| Formula | Theory | Remark | Result |
|---|---|---|---|
| InP/HgxCd1−xS (x = 0.5) interface on a (001) In0.625Al0.375As substrate | ML-HSE06+SOC | this method failed a lab check | valence band offset of InP with respect to Hg0.5Cd0.5S 0.44 eV |
| ZnxCd1−xSe (x = 0.5)/InAs1−xPx (x = 0.6875) interface on a (001) InSb substrate | ML-HSE06+SOC | this method failed a lab check | valence band offset of Zn0.5Cd0.5Se with respect to InAs0.3125P0.6875 -0.43 eV |
| GaAs1−xPx (x = 0.1875)/InxGa1−xAs (x = 0.375) interface on a (001) GaAs substrate | ML-HSE06+SOC | this method failed a lab check | valence band offset of GaAs0.8125P0.1875 with respect to In0.375Ga0.625As -0.21 eV |
| InxGa1−xSb (x = 0.0625)/InP interface on a (001) ZnTe substrate | ML-HSE06+SOC | this method failed a lab check | valence band offset of In0.0625Ga0.9375Sb with respect to InP 0.94 eV |
| GaAs/In0.5Ga0.5As0.875P0.125 interface on a (001) InP substrate | ML-HSE06+SOC | this method failed a lab check | valence band offset of GaAs with respect to In0.5Ga0.5As0.875P0.125 0.20 eV |
| MgSe1−xTex (x = 0.375)/In0.875Al0.0625Ga0.0625As interface on a (001) Zn0.375Cd0.625Se substrate | ML-HSE06+SOC | this method failed a lab check | valence band offset of MgSe0.625Te0.375 with respect to In0.875Al0.0625Ga0.0625As -0.96 eV |
| Al0.3125Ga0.6875As0.625Sb0.375/InxAl1−xAs (x = 0.25) interface on a (001) GaAs substrate | ML-HSE06+SOC | this method failed a lab check | valence band offset of Al0.3125Ga0.6875As0.625Sb0.375 with respect to In0.25Al0.75As 0.75 eV |
| ZnSe0.8125Te0.1875/In0.125Ga0.875As0.4375P0.5625 on Ge(110) | ML-HSE06+SOC | this method failed a lab check | valence band offset of ZnSe0.8125Te0.1875 with respect to In0.125Ga0.875As0.4375P0.5625 -0.37 eV |
| Al0.875Ga0.125Sb/In0.0625Al0.9375As0.3125Sb0.6875 on In0.4375Al0.5625As(001) | ML-HSE06+SOC | this method failed a lab check | valence band offset of Al0.875Ga0.125Sb with respect to In0.0625Al0.9375As0.3125Sb0.6875 0.28 eV |
| In0.5Al0.0625Ga0.4375As/Hg0.1875Zn0.0625Cd0.3125Mg0.4375S0.75Se0.25 interface on a (001) Si0.75Ge0.25 substrate | ML-HSE06+SOC | this method failed a lab check | valence band offset of In0.5Al0.0625Ga0.4375As with respect to Hg0.1875Zn0.0625Cd0.3125Mg0.4375S0.75Se0.25 1.52 eV |
| InAs/MgSe1−xTex (x = 0.125) interface on a (110) InAs0.5625Sb0.4375 substrate | ML-HSE06+SOC | this method failed a lab check | valence band offset of InAs with respect to MgSe0.875Te0.125 1.30 eV |
| GaP/In0.6875Al0.25Ga0.0625As0.9375P0.0625 interface on a (001) In0.5Al0.5As substrate | ML-HSE06+SOC | this method failed a lab check | valence band offset of GaP with respect to In0.6875Al0.25Ga0.0625As0.9375P0.0625 0.05 eV |